Surrogate-model predictions

[estimated r2SCAN+rVV10] orthorhombic Y4C5(010)/ε-GaSe(0001) stack (remark: this method failed a lab check: work of separation): work per unit area to separate the interface into two free surfaces = 0.8 J/m2
[estimated r2SCAN+rVV10] α2-Ti3Al(10-10)/α-Pt2Si(101) stack: work per unit area to separate the interface into two free surfaces = 3.9 J/m2
[estimated r2SCAN+rVV10] CsCl-type ThTe(110)/cubic KZnF3(110) stack (remark: this method failed a lab check: work of separation): work per unit area to separate the interface into two free surfaces = 1.3 J/m2
[estimated r2SCAN+rVV10] hexagonal Mo2GaC(0001)/orthorhombic CoGe2(201) stack: work per unit area to separate the interface into two free surfaces = 4.2 J/m2
[estimated r2SCAN+rVV10] cubic LaRh2(110)/tetragonal TiH2(101) stack: work per unit area to separate the interface into two free surfaces = 2.8 J/m2
[estimated r2SCAN+rVV10] hexagonal Ru(10-11)/trigonal SrMg2Sb2(0001) stack (remark: this method failed a lab check: work of separation): work per unit area to separate the interface into two free surfaces = 2.1 J/m2
[estimated r2SCAN+rVV10] C2/c GdNbO4(22-1) on P-3m1 AgScSe2(10-10): work per unit area to separate the interface into two free surfaces = 1.2 J/m2
[estimated r2SCAN+rVV10] I-42d MgGeP2(101) on Pbam PbZrO3(001): work per unit area to separate the interface into two free surfaces = 1.2 J/m2
[estimated r2SCAN+rVV10] fcc Al(100)/cubic antiperovskite Ca3PN(110) stack (remark: this method failed a lab check: work of separation): work per unit area to separate the interface into two free surfaces = 1.1 J/m2
[estimated r2SCAN+rVV10] L12 HfIr3(111)/orthorhombic RuB2(100) stack: work per unit area to separate the interface into two free surfaces = 4.8 J/m2
[estimated r2SCAN+rVV10] hexagonal TiSe(10-10)/orthorhombic TlF(100) stack (remark: this method failed a lab check: work of separation): work per unit area to separate the interface into two free surfaces = 0.2 J/m2
[estimated r2SCAN+rVV10] TaN(11-20) (P-6m2)/wurtz-stannite Cu2CdSiSe4(010) stack (remark: this method failed a lab check: work of separation): work per unit area to separate the interface into two free surfaces = 1.6 J/m2
[estimated r2SCAN+rVV10] I-43d Cu15Si4(100) on P63/mmc TiSe(10-10): work per unit area to separate the interface into two free surfaces = 1.5 J/m2
[estimated r2SCAN+rVV10] I4/m Nb5Te4(110) on Fm-3m Co2MnSi(111): work per unit area to separate the interface into two free surfaces = 2.3 J/m2
[estimated r2SCAN+rVV10] fcc Au(100)/orthorhombic Pd7Se4(010) stack: work per unit area to separate the interface into two free surfaces = 2.1 J/m2
[estimated r2SCAN+rVV10] monoclinic Ni3Sn4(100)/cubic YIr2(100) stack: work per unit area to separate the interface into two free surfaces = 3.8 J/m2
[estimated r2SCAN+rVV10] cubic CsAu(100)/orthorhombic GeS(100) stack: work per unit area to separate the interface into two free surfaces = 0.4 J/m2
[estimated r2SCAN+rVV10] cubic NiAl(111)/cubic ThN(100) stack: work per unit area to separate the interface into two free surfaces = 3 J/m2
[estimated r2SCAN+rVV10] Fm-3m ThN(100) on Cmcm La3TaO7(001) (remark: this method failed a lab check: work of separation): work per unit area to separate the interface into two free surfaces = 2.2 J/m2
[estimated r2SCAN+rVV10] P42/mnm ZnSb2O6(100) on Pbcn AlTaO4(010): work per unit area to separate the interface into two free surfaces = 1.2 J/m2
[estimated r2SCAN+rVV10] cubic TiRu(100)/α-BaCu2S2(001) stack (remark: this method failed a lab check: work of separation): work per unit area to separate the interface into two free surfaces = 3.2 J/m2
[estimated r2SCAN+rVV10] TiSi2(111) (Fddd)/hexagonal VB2(10-11) stack: work per unit area to separate the interface into two free surfaces = 2.5 J/m2
[estimated r2SCAN+rVV10] C15 ScNi2(100)/cubic Y2Ti2O7(100) stack (remark: this method failed a lab check: work of separation): work per unit area to separate the interface into two free surfaces = 2.7 J/m2
[estimated r2SCAN+rVV10] hexagonal TaS2(0001)/tetragonal CuAl2(101) stack: work per unit area to separate the interface into two free surfaces = 1.3 J/m2